Machine-learning estimates, not calculations

polar orthorhombic HfO2, nearest-neighbour pair of N at a site normally held by O and an interstitial Cu atom by ML-estimated HSE06 => binding energy associated with N_O(+3) + Cu_i(+2) → N_O–Cu_i(+5) -0.8 eV